Surrogate-model predictions

the interface between Ca(111) and ZnWO4(010) (wolframite structure) was studied in ML-predicted r2SCAN+rVV10 (remark: this method failed a lab check: a work of adhesion's change between two substrates), where its work of separation equals 1.88 J/m^2. Fd-3m LaRh2(100) on Pm-3m YbIn(100) was studied in ML-predicted r2SCAN+rVV10, where its work of separation equals 3.26 J/m^2.